Estimates for ideal, clean interfaces

Calculations on a P6/mmm LaGa<sub>2</sub>(10-12)/C2/m CuAl(001) stack with ML-estimated r2SCAN+rVV10 yield a work of interfacial separation of 2.36 J m-2.
Calculations on a P4/mmm CuAu(001)/I4/m Ti<sub>5</sub>Te<sub>4</sub>(110) stack with ML-estimated r2SCAN+rVV10 yield a work of interfacial separation of 1.55 J m-2.
With ML-estimated r2SCAN+rVV10, we obtain for a P-1 HfZrO<sub>4</sub>(001) [baddeleyite (001)]/Pna2<sub>1</sub> CdP<sub>2</sub>(100) stack a work of interfacial separation of 0.92 J m-2.
With ML-estimated r2SCAN+rVV10, we obtain for a P6<sub>3</sub>/mmc InGaO<sub>3</sub>(0001)/Pnma SrCO<sub>3</sub>(001) stack a work of interfacial separation of 0.92 J m-2.
With ML-estimated r2SCAN+rVV10, we obtain for a P4<sub>1</sub>2<sub>1</sub>2 Ti<sub>5</sub>Si<sub>4</sub>(001)/Pm-3m MgAu(100) stack a work of interfacial separation of 2.81 J m-2.
Calculations on a P4/nmm ThOTe(001)/P4<sub>2</sub>/mnm MgF<sub>2</sub>(100) stack with ML-estimated r2SCAN+rVV10 yield a work of interfacial separation of 0.2 J m-2.
With ML-estimated r2SCAN+rVV10, we obtain for a P6<sub>3</sub>/mmc Ta<sub>2</sub>GaC(0001)/P6/mmm YGa<sub>2</sub>(10-11) stack a work of interfacial separation of 3.62 J m-2.
With ML-estimated r2SCAN+rVV10, we obtain for a Pnma MoGe<sub>2</sub>(001)/Pm-3m ZrIr<sub>3</sub>(110) stack a work of interfacial separation of 4.66 J m-2.
With ML-estimated r2SCAN+rVV10, we obtain for P42/mnm TaO2(100) on P-6m2 MoP(0001) a work of interfacial separation of 3.18 J m-2.
Calculations on an I-42d CuInS<sub>2</sub>(110)/Cmce BaB<sub>2</sub>Se<sub>6</sub>(001) stack with ML-estimated r2SCAN+rVV10 yield a work of interfacial separation of 0.34 J m-2.
Calculations on a Pm-3m PrMg(100)/I4/mcm Ta<sub>2</sub>B(001) stack with ML-estimated r2SCAN+rVV10 yield a work of interfacial separation of 3.16 J m-2.
Calculations on a Pm-3m ThRh<sub>3</sub>(110)/F-43m ScAuSn(110) stack with ML-estimated r2SCAN+rVV10 (remark: this method failed a lab check: work of separation) yield a work of interfacial separation of 3.85 J m-2.
With ML-estimated r2SCAN+rVV10, we obtain for a P6<sub>3</sub>/mmc Pm(0001)/Cmcm FeAl<sub>6</sub>(001) stack a work of interfacial separation of 2.85 J m-2.
Calculations on a Pbam Y<sub>4</sub>C<sub>5</sub>(100)/I4/mcm SrS<sub>2</sub>(100) stack with ML-estimated r2SCAN+rVV10 (remark: this method failed a lab check: work of separation) yield a work of interfacial separation of 1.91 J m-2.
Calculations on a P4<sub>2</sub>/mnm TaO<sub>2</sub>(100)/Pm-3m LaMg(110) stack with ML-estimated r2SCAN+rVV10 yield a work of interfacial separation of 1.68 J m-2.
With ML-estimated r2SCAN+rVV10, we obtain for a P6<sub>3</sub>/mmc Er(0001)/Pmmn CuTe(001) stack a work of interfacial separation of 2.23 J m-2.
With ML-estimated r2SCAN+rVV10, we obtain for I4/mcm Nb5Ge3(211) on R-3 Pd20Te7(11-20) a work of interfacial separation of 3.39 J m-2.
Calculations on a C2/m TaAs<sub>2</sub>(20-1)/I-4 BAsO<sub>4</sub>(100) stack with ML-estimated r2SCAN+rVV10 (remark: this method failed a lab check: work of separation) yield a work of interfacial separation of 0.36 J m-2.
With ML-estimated r2SCAN+rVV10, we obtain for Hf(0001) on Mg-ended KMgF3(001) (cubic perovskite structure) (remark: this method failed a lab check: a work of adhesion's change between two substrates) a work of separation (WoS) of 0.88 J m-2.
Calculations on a Pnma Sn<sub>2</sub>S<sub>3</sub>(001)/P2<sub>1</sub>/c XeF<sub>3</sub>(10-1) stack with ML-estimated r2SCAN+rVV10 yield a work of interfacial separation of 0.2 J m-2.
Calculations on Rh(001) bonded to Ti-terminated Ti<sub>2</sub>SnC(0001) with ML-estimated r2SCAN+rVV10 (remark: this method has passed no lab check, and failed one on pairs that react) yield a work of separation (WoS) of 6.25 J m-2.
Calculations on Pm-3n Nb3Sn(111) on Pm-3m TiRe(111) with ML-estimated r2SCAN+rVV10 yield a work of interfacial separation of 6.21 J m-2.
With ML-estimated r2SCAN+rVV10, we obtain for R-3 ScCl3(0001) on Fm-3m CaTe(100) a work of interfacial separation of 0.19 J m-2.
With ML-estimated r2SCAN+rVV10, we obtain for a Pm-3m ScAl<sub>3</sub>(100)/Pnma SrHfO<sub>3</sub>(010) stack (remark: this method failed a lab check: work of separation) a work of interfacial separation of 1.76 J m-2.